Surrogate-model predictions

zinc-blende AlAs (F-43m), Li on the Al site beside C substituting for Al
functional: ML-HSE06
energy released by the reaction C_Al(+1) + Li_Al(-1) → C_Al–Li_Al(0): 0.8 eV

SiC, Li_C bound to a nearest-neighbour C vacancy, q = +1, 4H
functional: surrogate HSE06
diffusion barrier: 4.26 eV

alpha-quartz SiO2, complex of a Se atom occupying an O site and a Si_O substitution
functional: ML-HSE06
binding energy of the neutral pair: 1.24 eV

CaF2 (Fm-3m), tantalum migration by the interstitial mechanism, fluorite-type, charge +5
functional: ML-r2SCAN
activation energy for migration: 3.16 eV

rock-salt MgO, interstitial F next to a H_i interstitial
functional: estimated HSE06
energy lowering upon pairing, F_i(0) + H_i(+1) → F_i–H_i(+1): 0.61 eV

BN (F-43m), nearest-neighbour configuration of a single S atom replacing N and one Al atom in place of a host B atom
functional: ML-predicted HSE06
complex binding energy, Al_B(0) + S_N(+1) + 2 e⁻ → Al_B–S_N(-1): -0.63 eV

monoclinic ZrO2, C-on-O substitution and In on the Zr sublattice on neighbouring sites
functional: ML-predicted HSE06
binding energy for E_F pinned at the conduction band's bottom: -0.18 eV

monoclinic HfO2 (P21/c), nearest-neighbor pair of an extra, interstitial O atom and a Lu atom occupying a Hf site
functional: ML-predicted HSE06
charge-neutral pair binding energy: 1.04 eV

ZnTe, interstitial Re [+1], zinc-blende
functional: ML-estimated r2SCAN
migration barrier: 1.12 eV

α-Al2O3, Sr on the Al sublattice directly beside P substituting for Al
functional: surrogate HSE06
binding energy for P_Al(+2) + Sr_Al(-1) → P_Al–Sr_Al(+1): 1.35 eV

Si3N4 (P63/m), migration of interstitial palladium, β-phase, charge +2
functional: estimated HSE06
activation energy for migration: 0.42 eV

MoS2 (P63/mmc), Ta_i, q = +1, bulk 2H
functional: surrogate r2SCAN
activation energy for migration: 1.46 eV

bixbyite Y2O3, lanthanum substituting for yttrium beside a germanium atom occupying an yttrium site
functional: ML-estimated HSE06
binding energy (positive if they attract) (Ge_Y(-1) + La_Y(0) → Ge_Y–La_Y(-1)): 0.18 eV

Si2N2O, 0 state of As atom at an interstitial site, orthorhombic
functional: ML-predicted r2SCAN
hopping barrier for long-range diffusion: 0.66 eV

HfSiO4 (I41/amd), nearest-neighbor pair of Sc substituting for Si and Cd on the Si site
functional: ML-HSE06
binding energy (positive if they attract) (between neutral defects): 0.59 eV

silicon, O in place of one Si atom next to interstitial Li
functional: surrogate HSE06
fixed-charge binding energy for O_Si(-1) + Li_i(+1) + e⁻ → O_Si–Li_i(-1): 1.47 eV

2H-WSe2, Al on the W sublattice and interstitial Li side by side
functional: ML-estimated HSE06
remark: shallow levels aren't counted
(-1/-2) level measured from the valence band maximum: 0.57 eV

cubic In2O3, one Co atom in an interstitial position next to Ge at a site normally held by In
functional: estimated HSE06
complex binding energy for total charge +3: -0.48 eV

wurtzite AlN, complex of a vanadium interstitial defect and a H interstitial defect
functional: surrogate HSE06
remark: shallow levels aren't counted
E(4+/2+) - E_VBM: 1.08 eV

GaP (F-43m), migration of interstitial N, zinc-blende, charge -3
functional: estimated r2SCAN
migration enthalpy: 1.59 eV

wurtzite GaN, Sb on Ga's site next to interstitial N
functional: surrogate HSE06
remark: shallow levels aren't counted
ε(+3/+2) referenced to the valence band edge: 0.51 eV

anatase (TiO2), Zn_Ti substitution beside Al at a Ti site
functional: ML-HSE06
remark: shallow levels aren't counted
0/-1 level, VBM-referenced: 0.99 eV

hexagonal La2O3, 1NN complex of a single Y atom replacing La with Cu occupying one La site
functional: ML-predicted HSE06
binding energy evaluated at the conduction band's bottom: -0.03 eV

Co (P63/mmc), Te_Co with a neighbouring V_Co, hcp
functional: ML-estimated r2SCAN
migration enthalpy: 0.97 eV

Cu2O (Pn-3m), F-on-O substitution immediately neighbouring Re on the Cu sublattice
functional: estimated HSE06
charge-conserving binding energy for F_O(0) + Re_Cu(+1) → F_O–Re_Cu(+1): 1.27 eV

GaAs, mobile interstitial C, q = +2, zinc-blende
functional: ML-estimated HSE06
activation energy for migration: 1.1 eV

ZnSe (F-43m), C migration by the interstitial mechanism, zinc-blende, charge +2
functional: surrogate r2SCAN
kinetic barrier to long-range diffusion: 0.84 eV

cubic Sc2O3, nearest-neighbor pair of a Ta atom occupying a Sc site and a Be_Sc substitution
functional: ML-HSE06
remark: shallow levels aren't counted
(+2/+1) level measured from the valence band maximum: 0.58 eV

diamond (C), nearest-neighbor pair of a Ti atom occupying a C site and Sn in place of one C atom
functional: estimated HSE06
energy released by the reaction Sn_C(0) + Ti_C(0) → Sn_C–Ti_C(0): -1.03 eV

β-Ga2O3 (C2/m), Co interstitial paired with interstitial H
functional: ML-estimated HSE06
binding energy (attraction positive) for Co_i(+2) + H_i(+1) → Co_i–H_i(+3): -0.69 eV

crystalline InGaZnO4, with Ga and Zn ordered in rows, Sb on the Ga site beside Ga replacing a Zn atom
functional: estimated HSE06
binding energy of the +3 complex: -0.7 eV

bromellite (BeO), Hf on Be's site next to S on O's site
functional: ML-estimated HSE06
binding energy of the -2 complex: 1.39 eV